These calculated values have been blurred a little, so none is exact.

In the approximate HSE06 description of P migration by the interstitial mechanism in ZnSe (F-43m, zinc-blende, charge -1), the energy barrier for three-dimensional migration is about 0.73 eV.
As for RuO2(110)/monolayer PtSe2 (remark: this method failed a lab check: a barrier's change between two contacts, against spectra), the p-SBH with approximate r2SCAN+rVV10 with HSE06 band edges comes out at about 0.67 eV.
In the case of substitutional Be on Ge or Si sites at the Si0.5Ge0.5/Ge(001) interface (incorporated dose: 1.55x10^14 at/cm2) (remark: the alloy is an ordered stand-in), the E_seg (relative to bulk Si0.5Ge0.5) from approximate r2SCAN is -0.54 eV.
Note on a Ti dopant on a Hf site next to a vacancy on the O sublattice (TiHf–VO) in tetragonal HfO4Si (No. 141): binding energy of the complex ((Ti_{Hf}–V_{O})^0 formed from Ti_{Hf}^0 + V_{O}^0, energy cost of separating the pair) with approximate PBE0 is -0.3 eV.
The table lists the approximate r2SCAN energy barrier for three-dimensional migration for Cu interstitial migration in rhombohedral AlLaO3 (No. 167, rhombohedral, +2 charge state, unpaired electrons: 1) as 1.9 eV.
For a substitutional Ga impurity (Ge or Si site) at the Si0.5Ge0.5-on-Si(111) interface (incorporated dose: 1.95x10^14 at/cm2) (remark: the alloy is an ordered stand-in), the approximate HSE06 relative energy (Si site in the 2nd atomic layer of Si0.5Ge0.5 vs. main interface site) is -0.02 eV.
If you need the binding energy of the complex (neutral pair from neutral constituents, energy cost of separating the pair) for a Sc dopant on a Ga site next to a F interstitial (Sc_{Ga}–F_{i}) in wurtzite GaN (remark: Sc_Ga–F_i can rearrange into a lower defect; F_i can rearrange into a lower defect), approximate HSE06 gives about 0.79 eV.
The approximate r2SCAN+rVV10 with HSE06 band edges functional places the band offset CBM(ZrNCl) − CBM(phosphorene) for a ZrNCl/phosphorene van der Waals heterostructure at about -0.92 eV.
In the approximate r2SCAN+rVV10 with HSE06 band edges description of the rhombohedral Sb2Te3(0001)/rhombohedral Bi2Te2Se(0001) heterointerface, the band offset VBM(Sb2Te3) − VBM(Bi2Te2Se) is 0.37 eV.
For a Σ5(210) grain boundary in Cu with B in hole 1 and H in hole 3, the approximate r2SCAN grain boundary segregation energy per defect is about -0.98 eV.
Turning to Al on La's site next to a vacancy of La in hexagonal La2O3 (P-3m1) (remark: the host may rearrange around Al_La–v_La(0); Al_La–v_La can rearrange into a lower defect; the host may rearrange around v_La(0)), the approximate HSE06 binding energy of the complex (neutral pair from neutral constituents, energy cost of separating the pair) amounts to 0.54 eV.
Here the binding energy of the complex (EF at midgap, energy cost of separating the pair) for an Al dopant on a Zn site next to a Sn dopant on an In site (AlZn–SnIn) in monoclinic GaInO4Zn (No. 10, atomically ordered alloy) is given by approximate HSE06 as about -0.20 eV.
The highest saddle-point energy for solute jumps that approximate HSE06 assigns to the Te–vacancy pair moving on the Si sublattice in hexagonal CSi (No. 186, 4H, -2 charge state) is about 2.14 eV.
Approximate r2SCAN+rVV10 predicts the work of separation for Fm-3m NbN(100) on Cmcm InI(010) (remark: this method failed a lab check: work of separation) to be about 0.7 J/m^2.
